Estimated by a model fitted to DFT

At the ML-estimated r²SCAN+rVV10 level, NiAl (110) bonded to rock salt-structured LiF (110) (remark: this method failed a lab check: a work of adhesion's change between two substrates) shows an ideal work of separation of 0.66 J/m2.

At the ML-estimated r²SCAN+rVV10 level, Fd-3m MgCu2 (111) on top of P4_2/mnm CoGa3 (111) shows an ideal work of separation of 2.54 J/m2.

According to ML-estimated r²SCAN+rVV10, Im-3m Fe(110) on I4/mmm Sr4P2O(001) (remark: this method failed a lab check: work of separation) has an ideal work of separation of 1.35 J/m2.

According to ML-estimated r²SCAN+rVV10, Pnma PtSi (101) on top of Fm-3m Rb2O (111) (remark: this method failed a lab check: work of separation) has an ideal work of separation of 0.68 J/m2.

According to ML-estimated r²SCAN+rVV10, R-3 SbI3 (0001) on top of I4/mmm Sr3Ti2O7 (001) has an ideal work of separation of 0.35 J/m2.

At the ML-estimated r²SCAN+rVV10 level, Fm-3m Rh (100) on top of I4/mcm Zr2Ni (110) shows an ideal work of separation of 5.62 J/m2.

According to ML-estimated r²SCAN+rVV10, Pm-3m YPd3 (100) on top of P-43m Cu3NbSe4 (100) (remark: this method failed a lab check: work of separation) has an ideal work of separation of 1.55 J/m2.

According to ML-estimated r²SCAN+rVV10, Pm-3m CsHgF3(100) on F-43m GaN(111)A has an ideal work of separation of 2.35 J/m2.

According to ML-estimated r²SCAN+rVV10, Pb (001) bonded to α-MoB-structured WB (110) (remark: this method has passed no lab check, and failed one on pairs that react) has an ideal work of separation of 1.46 J/m2.

According to ML-estimated r²SCAN+rVV10, I-43m Ca4Al6O13 (100) on top of Fm-3m AgCl (100) has an ideal work of separation of 0.84 J/m2.

At the ML-estimated r²SCAN+rVV10 level, Pn-3m Ag2O (110) on top of P-3m1 La2O2S (01-11) shows an ideal work of separation of 1.36 J/m2.

According to ML-estimated r²SCAN+rVV10, Fm-3m Co2FeAl (111) on top of R-3m Sr2NBr (0001) (remark: this method failed a lab check: work of separation) has an ideal work of separation of 0.54 J/m2.

At the ML-estimated r²SCAN+rVV10 level, P63/mmc MoSe2(0001) on R-3 MgPSe3(0001) shows an ideal work of separation of 0.27 J/m2.

At the ML-estimated r²SCAN+rVV10 level, Fddd TiSi2 (111) on top of Pmn2_1 AgCu2PS4 (010) (remark: this method failed a lab check: work of separation) shows an ideal work of separation of 1.09 J/m2.

At the ML-estimated r²SCAN+rVV10 level, Fm-3m ErAs (100) on top of R-3m CuAlO2 (01-12) (remark: this method failed a lab check: work of separation) shows an ideal work of separation of 0.89 J/m2.

At the ML-estimated r²SCAN+rVV10 level, P6_3/mmc Ti3Al (0001) on top of Pnnm CuSe2 (010) shows an ideal work of separation of 3.21 J/m2.

At the ML-estimated r²SCAN+rVV10 level, I4/mcm Mo5Si3 (101) on top of P-3m1 CaMg2Sb2 (0001) (remark: this method failed a lab check: work of separation) shows an ideal work of separation of 1.7 J/m2.

According to ML-estimated r²SCAN+rVV10, P4_2/mnm IrO2 (100) on top of I4_1/amd Mo2N (001) has an ideal work of separation of 4.06 J/m2.

At the ML-estimated r²SCAN+rVV10 level, P6/mmm FeSn (0001) on top of P312 SrGeTeO6 (11-20) (remark: this method failed a lab check: work of separation) shows an ideal work of separation of 2.49 J/m2.

At the ML-estimated r²SCAN+rVV10 level, Im-3m Li(111) on Fm-3m SrCl2(111) (remark: this method failed a lab check: work of separation) shows an ideal work of separation of 0.39 J/m2.

According to ML-estimated r²SCAN+rVV10, I4/mcm Ir3Si (001) on top of Fm-3m PrN (100) (remark: this method failed a lab check: work of separation) has an ideal work of separation of 2.96 J/m2.

At the ML-estimated r²SCAN+rVV10 level, P-6m2 ZrTe (10-10) on top of Pm-3m Sr3BiN (100) (remark: this method failed a lab check: work of separation) shows an ideal work of separation of 0.87 J/m2.

At the ML-estimated r²SCAN+rVV10 level, Pbcn Mo2C (101) on top of Cmcm NiB (010) shows an ideal work of separation of 3.76 J/m2.

According to ML-estimated r²SCAN+rVV10, I-42m Cu2HgSiTe4 (001) on top of P2_12_12_1 BeO2H2 (011) has an ideal work of separation of 0.38 J/m2.

At the ML-estimated r²SCAN+rVV10 level, Ce (001) bonded to rock salt-structured LiCl (001) (remark: this method failed a lab check: a work of adhesion's change between two substrates) shows an ideal work of separation of 0.38 J/m2.

According to ML-estimated r²SCAN+rVV10, Pm-3m AuZn(100) on Fm-3m LaN(100) (remark: this method failed a lab check: work of separation) has an ideal work of separation of 1.69 J/m2.

At the ML-estimated r²SCAN+rVV10 level, Pm-3m NiAl (110) on top of I4/mmm Gd2BiO2 (101) shows an ideal work of separation of 1.23 J/m2.

According to ML-estimated r²SCAN+rVV10, Fd-3m LiGa (110) on top of Fd-3m Fe3O4 (100) has an ideal work of separation of 1.56 J/m2.

According to ML-estimated r²SCAN+rVV10, C2/c Ta6S (10-1) on top of Pm-3m TmAu (110) has an ideal work of separation of 2.69 J/m2.

According to ML-estimated r²SCAN+rVV10, Sr (111) bonded to γ-LiAlO2-structured LiAlO2 (100) (remark: this method failed a lab check: a work of adhesion's change between two substrates) has an ideal work of separation of 0.36 J/m2.

According to ML-estimated r²SCAN+rVV10, Fm-3m Pt (100) on top of I4/mcm Ni2B (110) has an ideal work of separation of 4.36 J/m2.

At the ML-estimated r²SCAN+rVV10 level, Ir (111) bonded to fluorite-structured ThO2 (111) (remark: this method failed a lab check: a work of adhesion's change between two substrates) shows an ideal work of separation of 1.31 J/m2.